{"compound": "trigonal Sc₂Mg₁₂N₃", "space_group": "P3m1", "method": "ML-r2SCAN", "compression modulus [GPa]": 58}